Formula & Symmetry & System & Functional & Remark & Result \\
\hline
In0.875Al0.125P/In0.1875Al0.8125As on InP(001) & - & - & ML-HSE06+SOC & this method failed a lab check & valence band offset E$_v$(In$_{0.875}$Al$_{0.125}$P) − E$_v$(In$_{0.1875}$Al$_{0.8125}$As) -0.2 eV \\
Sc$_3$CeK$_3$Se$_8$ & #166 & samarium dopant on a potassium site (SmK) & ML-HSE06 & further charges may be stable; 4f levels left out & (1+/0) level relative to the valence band maximum 1.8 eV \\
Ni(001) bonded to Ti-terminated Ti$_3$AlC$_2$(0001) & - & - & ML-r2SCAN+rVV10 & this method failed a lab check & ideal work of separation 5.4 J m⁻² \\
K$_2$SnF$_6$ (potassium hexafluorostannate) & #164 & oxygen dopant on a fluorine site (OF), growth conditions most conducive to defect formation & ML-r2SCAN with HSE06 band edges & further charges may be stable & formation energy ΔE$_f$ with the Fermi level at the center of the bandgap 1.9 eV \\
α-lithium orthoborate & - & carbon dopant on an oxygen site (CO), growth conditions most conducive to defect formation & ML-r2SCAN with HSE06 band edges & further charges may be stable & formation energy ΔE$_f$ with the Fermi level at the center of the bandgap 3.8 eV \\
PbSn0.5Ti0.5O3/YScO3 on Ba0.5Pb0.5SnO3(001) & - & - & an ML model of a dielectric-dependent hybrid+SOC & this method failed a lab check & valence band offset E$_v$(PbSn$_{0.5}$Ti$_{0.5}$O$_3$) − E$_v$(YScO$_3$) 0.7 eV \\
TaRh$_3$ contact on α-Ga$_2$O$_3$(0001) & - & - & ML-r2SCAN with HSE06 band edges & this method failed a lab check & n-type SBH 0.8 eV \\
Ag$_2$SrS$_2$ & #164 & - & ML-r2SCAN & - & electronic contribution to the dielectric constant 6.2 \\
Pnma PdSi(011) on P42/nmc ZrO2(001) & - & - & ML-r2SCAN+rVV10 with HSE06 band edges & this method failed a lab check & n-type SBH 0.9 eV \\
Lu$_2$RbCsSe$_4$O$_{16}$ & #147 & - & an ML model of an optimally tuned hybrid with spin-orbit coupling & - & predicted band gap 8.1 eV \\
CsAgZnSe2 & Cmme & - & ML-r2SCAN+rVV10 & - & electron band mass 0.4 m_0 \\
amorphous As15Sb12Si11Se62 & - & - & an ML model of a learned potential & - & dens. 4.1 g cm⁻³ \\
Ni$_6$CoFe$_5$ & #71 & - & ML-r2SCAN & - & G-modulus 92 GPa \\
Be$_5$Ge$_2$As$_6$ & #18 & - & ML-HSE06 & - & formation energy -0.2 eV atom⁻¹ \\
Ni10Sb4O3 & I4/mmm & - & ML-r2SCAN+rVV10 & - & predicted band gap 0.0 eV \\
ZnSrB$_2$O$_5$ & #14 & strontium on the zinc site (SrZn), growth conditions most conducive to defect formation & ML-r2SCAN with HSE06 band edges & further charges may be stable & formation energy ΔE$_f$ with the Fermi level at the center of the bandgap 1.7 eV \\